{"compound": "amorphous SiO2/HfO2 gate stack with 50% Sc–50% Nb oxide dipole layer", "method": "ML-r2SCAN meta-GGA", "remark": "a learned potential made the glass; this method failed a lab check; the HfO2 is largely crystalline", "threshold shift [V]": -0.11}
{"compound": "amorphous SiO2/HfO2 gate stack with 75% Nd–25% Sc oxide dipole layer", "method": "ML-r2SCAN meta-GGA", "remark": "a learned potential made the glass; this method failed a lab check; the HfO2 is largely crystalline", "threshold shift [V]": -0.49}
{"compound": "amorphous SiO2/HfO2 gate stack with 75% Al–25% Sm oxide dipole layer", "method": "ML-r2SCAN meta-GGA", "remark": "a learned potential made the glass; this method failed a lab check; the HfO2 is largely crystalline", "threshold shift [V]": -0.08}
{"compound": "amorphous SiO2/HfO2 with an oxide layer of 50% Ce and 50% In", "method": "ML-r2SCAN meta-GGA", "remark": "a learned potential made the glass; this method failed a lab check; the HfO2 is largely crystalline", "threshold shift [V]": -0.34}